Estimated by a model fitted to DFT

Fm-3m Ir(110)/P-3m1 Nd2O2Se(01-11) by ML-r²SCAN+rVV10 (remark: this method failed a lab check: work of separation) → work of separation per unit area 2.03 J/m^2